Estimated by a model fitted to DFT

body-centered cubic niobium(110) on top of chalcopyrite copper indium telluride (001) by ML-estimated r²SCAN+rVV10 (remark: this method failed a lab check: work of separation) => ideal work of separation 2.24 J/m2
cubic ScPt(110) on top of body-centered cubic sodium(100) by ML-estimated r²SCAN+rVV10 => ideal work of separation 0.98 J/m2
inverse perovskite Ti3InN(100) on top of t-ZrO2(001) by ML-estimated r²SCAN+rVV10 (remark: this method failed a lab check: work of separation) => ideal work of separation 2.04 J/m2
cubic iron rhodium (100) on top of cubic lanthanum(100) by ML-estimated r²SCAN+rVV10 => ideal work of separation 3.17 J/m2